compound; space group; theory; imaginary part of the dielectric function at 633 nm
CaLaRu2Ga; Imm2; ML-DFT (r2SCAN); 19.6
BaIn6Mg6; Immm; ML-DFT (r2SCAN); 27.8
AuLa2Pt; Amm2; ML-DFT (r2SCAN); 10.0
Al2WZr; Pnma; ML-DFT (r2SCAN); 22.9
AuCuPdSn2; P4/nmm; ML-DFT (r2SCAN); 20.6
Y2BiPdGa6; I-43m; ML-DFT (r2SCAN); 28.8
Ca2GaGe; P2_1/m; ML-DFT (r2SCAN); 17.3
Al3BaCu2; P6/mmm; ML-r2SCAN+rVV10; 23.2